Surrogate-model predictions

ML-predicted r2SCAN+rVV10 run on Au(100) [Fm-3m]/TaIrTe4(001) [Pmn2_1] interface finished: work of separation = 0.93 J/m²
ML-predicted r2SCAN+rVV10 run on film of La(001) on LaGaO3(120) (remark: this method failed a lab check: a work of adhesion's change between two substrates) finished: work of separation = 2.25 J/m²
ML-predicted r2SCAN+rVV10 run on NdOCl(001) [P4/nmm]/Sr2TiO4(001) [I4/mmm] interface finished: work of separation = 0.51 J/m²
ML-predicted r2SCAN+rVV10 run on Rh2P(100) [Fm-3m]/ScAs(100) [Fm-3m] interface finished: work of separation = 3.69 J/m²
ML-predicted r2SCAN+rVV10 run on Pd(100) [Fm-3m]/GeO2(101) [P4_2/mnm] interface (remark: this method failed a lab check: work of separation) finished: work of separation = 1.63 J/m²
ML-predicted r2SCAN+rVV10 run on film of Tl(0001) on LaGaO3(120) (remark: this method failed a lab check: a work of adhesion's change between two substrates) finished: work of separation = 0.65 J/m²
ML-predicted r2SCAN+rVV10 run on Pm-3m YZn(100) on P4/mmm MnPt(001) finished: work of separation = 3.4 J/m²
ML-predicted r2SCAN+rVV10 run on Ta2GaC(0001) [P6_3/mmc]/Zr5Si3(10-10) [P6_3/mcm] interface finished: work of separation = 4.74 J/m²